Machine-learning estimates, not calculations

cubic Fe₃O₄(111) on cubic YZn(111) was studied in surrogate r2SCAN+rVV10, where its work of interfacial separation equals 2.8 J m⁻².

Within surrogate r2SCAN+rVV10, Fm-3m La(111) on I41/amd ZrSiO4(100) (remark: this method failed a lab check: work of separation) is found to have a work of interfacial separation of 1.6 J m⁻².

tetragonal BiOI(001) on orthorhombic SrHfO₃(010) was studied in surrogate r2SCAN+rVV10, where its work of interfacial separation equals 0.5 J m⁻².

Within surrogate r2SCAN+rVV10, CsCl-type VTc(111) on hexagonal PtSn(10-10) is found to have a work of interfacial separation of 3.1 J m⁻².

Within surrogate r2SCAN+rVV10, tetragonal SrGa₄(112) on hexagonal WC(10-10) is found to have a work of interfacial separation of 2.4 J m⁻².

Within surrogate r2SCAN+rVV10, Fddd TiGe2(001) on P-6m2 GaSe(0001) (remark: this method failed a lab check: work of separation) is found to have a work of interfacial separation of 0.4 J m⁻².

Within surrogate r2SCAN+rVV10, hexagonal Ti(10-11) on CsCl-type YAg(110) is found to have a work of interfacial separation of 2.8 J m⁻².

Within surrogate r2SCAN+rVV10, tetragonal Hf₃Si₂(100) on monoclinic BiVO₄(010) (remark: this method failed a lab check: work of separation) is found to have a work of interfacial separation of 2.9 J m⁻².

Pbca HfO2(010) on P2/c InTaO4(010) was studied in surrogate r2SCAN+rVV10, where its work of interfacial separation equals 2.9 J m⁻².

Within surrogate r2SCAN+rVV10, β-Ta₂N(11-2-1) on cubic Laves phase YPt₂(111) is found to have a work of interfacial separation of 3.9 J m⁻².

I4/m Ti5Se4(100) on P63/mcm Hf5Si3(10-10) was studied in surrogate r2SCAN+rVV10, where its work of interfacial separation equals 1.8 J m⁻².

Within surrogate r2SCAN+rVV10, P63/mmc Ti3SiC2(0001) on Pnnm InS(101) (remark: this method failed a lab check: work of separation) is found to have a work of interfacial separation of 3.5 J m⁻².

cubic CoAl(111) on face-centered cubic Rh(100) was studied in surrogate r2SCAN+rVV10, where its work of interfacial separation equals 4.9 J m⁻².

Within surrogate r2SCAN+rVV10, NaCl-type ThSe(100) on cubic HfW₂(100) is found to have a work of interfacial separation of 2.6 J m⁻².

Within surrogate r2SCAN+rVV10, orthorhombic FeAl₆(100) on tetragonal MgF₂(110) (remark: this method failed a lab check: work of separation) is found to have a work of interfacial separation of 0.7 J m⁻².

tetragonal K₂UO₄(001) on TiO₂(100) (P4₂/mnm) was studied in surrogate r2SCAN+rVV10, where its work of interfacial separation equals 0.4 J m⁻².

Within surrogate r2SCAN+rVV10, cubic CdSe(110) on tetragonal Pr₂O₂Te(103) is found to have a work of interfacial separation of 0.6 J m⁻².

cubic Cu₃Au(110) on rhombohedral Al₆Ge₅(10-11) was studied in surrogate r2SCAN+rVV10 (remark: this method failed a lab check: work of separation), where its work of interfacial separation equals 2.4 J m⁻².

orthorhombic Sb₂Se₃(100) on orthorhombic CaSnO₃(001) was studied in surrogate r2SCAN+rVV10, where its work of interfacial separation equals 0.7 J m⁻².

rhombohedral PdCoO₂(01-12) on cubic SrPd₂(111) was studied in surrogate r2SCAN+rVV10, where its work of interfacial separation equals 1.9 J m⁻².

a film of Pd(001) on NaTaO₃(010) was studied in surrogate r2SCAN+rVV10 (remark: this method failed a lab check: a work of adhesion's change between two substrates), where its work of separation (WoS) equals 0.8 J m⁻².

orthorhombic CaAg(001) on cubic YZn(110) was studied in surrogate r2SCAN+rVV10, where its work of interfacial separation equals 1.7 J m⁻².

Within surrogate r2SCAN+rVV10, orthorhombic Ni₂Si(001) on tetragonal MoO₂(001) is found to have a work of interfacial separation of 2.2 J m⁻².

Within surrogate r2SCAN+rVV10, monoclinic Ir₄Si₅(100) on cubic ZnSe(110) (remark: this method failed a lab check: work of separation) is found to have a work of interfacial separation of 0.7 J m⁻².